## Re(10-10)/monolayer SnO junction
ML-r²SCAN+rVV10 with HSE06 band edges results
remark: this method failed a lab check
electron barrier: 1.77 eV

## VTe2/monolayer HfSe2 junction
ML-r²SCAN+rVV10 with HSE06 band edges results
remark: this method failed a lab check
electron barrier: 0.27 eV

## Rh(110)/monolayer ZrNCl junction
ML-r²SCAN+rVV10 with HSE06 band edges results
remark: this method failed a lab check
electron barrier: 0.06 eV

## Au(110)/monolayer PdSe2 junction
ML-r²SCAN+rVV10 with HSE06 band edges results
remark: this method failed a lab check
electron barrier: 0.80 eV

## Sn(101)/monolayer PtTe2 junction
ML-r²SCAN+rVV10 with HSE06 band edges results
remark: this method failed a lab check
electron barrier: 0.70 eV

## NiAl(110)/monolayer GaSe junction
ML-r²SCAN+rVV10 with HSE06 band edges results
remark: this method failed a lab check
electron barrier: 1.03 eV

## monolayer PtS2 on Sn(100)
ML-r²SCAN+rVV10 with HSE06 band edges results
remark: this method failed a lab check
electron barrier: 0.75 eV

## monolayer MoSSe (Se side down) on IrTe2
ML-r²SCAN+rVV10 with HSE06 band edges results
remark: this method failed a lab check
electron barrier: 1.16 eV